Approximate values from a learned model for known or invented materials.

Cs2Te2S in Cc, (110) surface / ML-r²SCAN+rVV10 / ionization energy: 3.94 eV
(100)-oriented BaSrSn₂Se₃S surface in #4 / ML-r²SCAN / ionization energy: 5.08 eV
La4MnSe7 in Cm, (010) surface / ML-r²SCAN / ionization energy: 5.16 eV
(101̄)-oriented Ra₂Co₄Sn₄Te₅Se₅ surface in #4 / ML-r²SCAN+rVV10 / ionization energy: 4.50 eV
BeMgPo2 in I-42d, (110) surface / ML-r²SCAN / ionization energy: 5.32 eV
(101̄)-oriented K₃ErSe₃S₂ surface in #2 / ML-r²SCAN (remark: 4f levels left out) / ionization energy: 4.14 eV
barium metaniobate (BaNb₂O₆) in #8, (010) face / ML-r²SCAN+rVV10 / ionization energy: 6.07 eV
(010)-oriented CdZnTa₄O₁₂ surface in #65 / ML-r²SCAN / ionization energy: 7.53 eV